Estimated by a model fitted to DFT

- P63/mmc RhTe(10-10) on P-3m1 Ba5Ta4O15(0001): surrogate r2SCAN+rVV10 (remark: this method failed a lab check: work of separation) work of separation 0.3 J/m²
- P-62m Pd2Si(0001) on I41/amd NbBO4(100): surrogate r2SCAN+rVV10 (remark: this method failed a lab check: work of separation) work of separation 1.2 J/m²